ML-r2SCAN shifted to the HSE06 gap gives NaLi8NSe3 (Pm-3m) a predicted absorption onset relative to the band gap of 0.18 eV.
ML-r2SCAN+U+rVV10 shifted to the HSE06 gap gives TiTl2FeTe6PbBr2 (I-4) a predicted absorption onset relative to the band gap of 0.24 eV.
ML-r2SCAN shifted to the HSE06 gap gives SrTaAs2RuO10 (P42/nnm) a predicted absorption onset relative to the band gap of 0.17 eV.
ML-r2SCAN+rVV10 shifted to the HSE06 gap gives Cs2SrSnCl6 (P21/c) a predicted absorption onset relative to the band gap of 0.06 eV.